* Cl6Se2Sn in P21/c: ML-r²SCAN optical birefringence 0.167
* K2Ni2O7Si2 in P63/mcm: ML-r²SCAN+U energy distance to the next-lowest conduction band with the same spin orientation 0.01 eV
* CaZnGa4 in Cmcm: ML-r²SCAN DOS(EF) 0.305 per eV per atom
* Er3Fe12Pb3Pd5 in P-62m: ML-r²SCAN R(550 nm) 54.4 %
* Bi2In3S2Se4W in P3m1: ML-r²SCAN+rVV10 Poisson's ratio (μ) 0.296
* Bi2MnO6Sr in R-3, evaluated at temperature T = 300 K: ML-r²SCAN+U median mean free path of heat carriers 3.8 nm
* BaC6F26O6RuSb4 in P1: ML-r²SCAN+rVV10 magnetic energy difference ΔE = E_other − EFM (lowest-energy other order) -1 meV per magnetic atom
* AgB2O7Os in Cmmm: ML-r²SCAN shifted to the HSE06 gap optical birefringence (λ → ∞) 1.21